Surrogate-model predictions

film of Zr(0001) (P6₃/mmc) on BaAgSb(0001) (P6₃/mmc) by ML-r2SCAN+rVV10 (remark: this method failed a lab check: work of separation) -> ideal work of separation (W_sep) 0.7 J/m²
film of Ba₃W₂O₉(011̄2) (R3̄c) on BaZnF₄(010) (Cmc2₁) by ML-r2SCAN+rVV10 -> ideal work of separation (W_sep) 0.7 J/m²
Pm-3m TmAu(100) on Cmcm Fe3Al2Si4(010) by ML-r2SCAN+rVV10 -> ideal work of separation (W_sep) 3.3 J/m²
film of RhSi(110) (P2₁3) on Ca₃WO₆(101̄) (P2₁/c) by ML-r2SCAN+rVV10 (remark: this method failed a lab check: work of separation) -> ideal work of separation (W_sep) 1.5 J/m²
P-3m1 Ag2BaS2(10-11) on R3m KBrO3(11-20) by ML-r2SCAN+rVV10 -> ideal work of separation (W_sep) 0.4 J/m²
P21/c Pt5Se4(001) on Cmcm ScGe2(010) by ML-r2SCAN+rVV10 -> ideal work of separation (W_sep) 2.3 J/m²
film of BiPO₄(0001) (P3₁21) on RbDyS₂(0001) (R3̄m) by ML-r2SCAN+rVV10 -> ideal work of separation (W_sep) 0.5 J/m²
film of Co₂Si(100) (Pnma) on Ti₅Te₄(110) (I4/m) by ML-r2SCAN+rVV10 -> ideal work of separation (W_sep) 2.7 J/m²
P63/mmc Nd(0001) on P4/mbm Nb3B2(110) by ML-r2SCAN+rVV10 -> ideal work of separation (W_sep) 3.3 J/m²
Fm-3m BaSe(100) on P4/nmm WO3(001) by ML-r2SCAN+rVV10 -> ideal work of separation (W_sep) 0.4 J/m²
film of NdZn(110) (Pm3̄m) on RuAl(110) (Pm3̄m) by ML-r2SCAN+rVV10 -> ideal work of separation (W_sep) 3.3 J/m²
film of Zn(101̄0) (P6₃/mmc) on CuAl₂(110) (I4/mcm) by ML-r2SCAN+rVV10 -> ideal work of separation (W_sep) 1.7 J/m²
film of TaB₂(101̄2) (P6/mmm) on GeO₂(100) (P4₂/mnm) by ML-r2SCAN+rVV10 (remark: this method failed a lab check: work of separation) -> ideal work of separation (W_sep) 2.1 J/m²
film of Ta₃B₂(110) (P4/mbm) on TiSi₂(010) (Fddd) by ML-r2SCAN+rVV10 -> ideal work of separation (W_sep) 4 J/m²
film of Ta₂Se₃(101̄) (P2₁/m) on Ta(110) (Im3̄m) by ML-r2SCAN+rVV10 -> ideal work of separation (W_sep) 2 J/m²
film of Sr₂Ru₃O₁₀(101̄) (C2/m) on CrB₄(101) (Pnnm) by ML-r2SCAN+rVV10 -> ideal work of separation (W_sep) 3.4 J/m²
film of In(110) (I4/mmm) on TaTe₄(110) (P4/mcc) by ML-r2SCAN+rVV10 -> ideal work of separation (W_sep) 0.6 J/m²
film of NbPd₃(101) (I4/mmm) on Zr(0001) (P6₃/mmc) by ML-r2SCAN+rVV10 -> ideal work of separation (W_sep) 4.2 J/m²
film of Al(110) (Fm3̄m) on CuInTe₂(110) (I4̄2d) by ML-r2SCAN+rVV10 (remark: this method failed a lab check: work of separation) -> ideal work of separation (W_sep) 0.8 J/m²
brookite-type TiO₂(110) covered by CuZn(110) by ML-r2SCAN+rVV10 (remark: this method failed a lab check: a work of adhesion's change between two substrates) -> separation work 0.6 J/m²
film of GaSe(0001) (P6̄m2) on Ag₂O₃(010) (Fdd2) by ML-r2SCAN+rVV10 -> ideal work of separation (W_sep) 0.6 J/m²
film of ScPd₃(110) (Pm3̄m) on GdScO₃(001) (Pnma) by ML-r2SCAN+rVV10 (remark: this method failed a lab check: work of separation) -> ideal work of separation (W_sep) 2.3 J/m²
P63/mmc Ho(10-10) on Pm-3m NbIr3(100) by ML-r2SCAN+rVV10 -> ideal work of separation (W_sep) 5 J/m²
ScPO₄(100) covered by Rh(111) by ML-r2SCAN+rVV10 (remark: this method failed a lab check: a work of adhesion's change between two substrates) -> separation work 0.8 J/m²